Formula, Space group, Case, Method, Remark, Result
NiMo2O7, Pbcn, -, ML-HSE06, -, estimated band gap 3.64 eV
β-Ga2O3(-201)–Cr3Si interface, -, -, ML-r2SCAN, -, interface energy 1.30 J/m²
Cr4PbGeC2, P-6m2, -, ML-r2SCAN, -, energy of formation 0.05 eV per atom
TaTiO4, Cmmm, "(100) facet, from the bulk band edges", ML-r2SCAN, -, ionization potential 4.91 eV
KLiCe2Se4, Cmcm, -, ML-HSE06, -, estimated band gap 2.47 eV
amorphous Ga0.7Ti0.3O1.65 on SiGe, -, -, ML-r2SCAN with hybrid band edges, a learned potential made the glass; this method failed a lab check, electron barrier 0.65 eV
Ba3Sn2Ge4Te4S2, P-3m1, -, ML-HSE06, -, estimated band gap 0.50 eV
Ba2NiP2O8, P21/c, -, ML-r2SCAN, -, static permittivity 8.4
GaP, P63mc, "As atom occupying a P lattice site, in the growth that favours it most", ML-r2SCAN+rVV10 with HSE06 band edges, further charges may be stable, formation energy with Fermi level in mid gap 0.06 eV
InP(001)–TaSi2 interface, -, -, ML-r2SCAN, -, interface energy 1.41 J/m²
Li2PtO2, Immm, Pt-on-Li antisite defect, ML-DD-RSH-CAM, further charges may be stable, transition level above valence band (+1/0) 2.03 eV
MgPbCaO4, P2/m, -, ML-r2SCAN, -, mean electron mass 0.40 electron masses